Machine-learning estimates, not calculations

## Fd3̄m HfW₂(100) on Fm3̄m MgO(100)
surrogate r²SCAN+rVV10 results
remark: this method failed a lab check: work of separation
interfacial work of separation: 1.22 J/m^2